Calculated results with some random noise added

When a nearest-neighbor C_O–Sr_Hf pair in HfZrO4 [Pc, monoclinic] (long-range-ordered alloy) is calculated with approximate HSE (remark: the host may rearrange around C_O–Sr_Hf(+2)), the transition level ε(+2/0) measured from the VBM is 3.66 eV.

We ran approximate HSE on a nearest-neighbor Pt_Si–H_i pair in diamond cubic Si [Fd-3m, cubic] and found that its Eb (neutral pair from neutral constituents, positive = bound) is 1.43 eV.

We ran approximate HSE on a nearest-neighbor C_O–V_O pair in baddeleyite (ZrO2) and found that its Eb (neutral pair from neutral constituents, positive = bound) is 3.35 eV.

We ran approximate HSE on Sn on Hf's site next to Sn on Hf's site in monoclinic HfO2 [P21/c] and found that its transition level ε(0/-2) measured from the VBM is 3.83 eV.

When a nearest-neighbor C_Al–La_Al pair in alpha-Al2O3 [R-3c, rhombohedral] is calculated with approximate HSE (remark: C_Al–La_Al(-4) has rearranged away from the named sites; the host may rearrange around C_Al–La_Al(-4); C_Al–La_Al(-4) may not be converged; C_Al–La_Al(-5) can rearrange into a lower defect; C_Al–La_Al(-5) has rearranged away from the named sites; the host may rearrange around C_Al–La_Al(-5); C_Al–La_Al(-5) may not be converged), the transition level ε(-4/-5) measured from the VBM is 6.8 eV.

We ran approximate HSE on a nearest-neighbor P_Si–C_i pair in 4H-SiC and found that its Eb (P_Si⁺¹ + C_i⁰ → (P_Si-C_i)⁺¹, positive = bound) is 0.29 eV.

When Cl on O's site next to F on O's site in β-Ga2O3 [C2/m] is calculated with approximate HSE, the Eb (Cl_O⁺¹ + F_O⁺¹ → (Cl_O-F_O)⁺², positive = bound) is -0.28 eV.

When a nearest-neighbor Si_Ga–V_Ga pair in InGaZnO4 [P2/m, monoclinic] (long-range-ordered alloy) is calculated with approximate HSE (remark: Si_Ga–v_Ga can rearrange into a lower defect; the host may rearrange around v_Ga(0); v_Ga can rearrange into a lower defect), the Eb (neutral pair from neutral constituents, positive = bound) is 2.27 eV.

When V_O in α-quartz GeO2 [P3121, trigonal] is calculated with approximate HSE (remark: at or just beyond a band edge in HSE06), the transition level ε(0/-1) measured from the VBM is 6.44 eV.